Estimated by a model fitted to DFT

## PdGa(110) grown on TaN(10-11) (P-6m2)
estimated r2SCAN+rVV10 results
work of separation: 3.68 J/m²

## Hf2Si(211) grown on HoS(100)
estimated r2SCAN+rVV10 results
work of separation: 1.73 J/m²

## P213 PdGa(100) on I4/mcm Ta5Si3(211)
estimated r2SCAN+rVV10 results
work of separation: 3.18 J/m²

## SrBi2O4(100) grown on trigonal GeO2(10-11)
estimated r2SCAN+rVV10 results
work of separation: 0.45 J/m²

## I41/a CaWO4(001) on P-1 HfZrO4(001) [baddeleyite (001)]
estimated r2SCAN+rVV10 results
work of separation: 2.35 J/m²

## RuP2(010) grown on Ba2OTe(001)
estimated r2SCAN+rVV10 results
work of separation: 0.52 J/m²

## Zr2Si(101) grown on NiMnSb(100)
estimated r2SCAN+rVV10 results
work of separation: 3.54 J/m²

## Au(110) grown on GaAsO4(01-12)
estimated r2SCAN+rVV10 results
remark: this method failed a lab check: work of separation
work of separation: 0.79 J/m²

## La(111)/IrO2(110) interface
estimated r2SCAN+rVV10 results
remark: this method has passed no lab check, and failed one on pairs that react
work of separation: 5.07 J/m²

## Ni(111) on LiGaO2(010) (β-NaFeO2 structure)
estimated r2SCAN+rVV10 results
remark: this method failed a lab check: a work of adhesion's change between two substrates
work of separation: 1.58 J/m²

## MoC(10-10) grown on LaPb3(111)
estimated r2SCAN+rVV10 results
work of separation: 2.05 J/m²

## Fm-3m LuS(100) on Immm Li2PdO2(001)
estimated r2SCAN+rVV10 results
remark: this method failed a lab check: work of separation
work of separation: 2.04 J/m²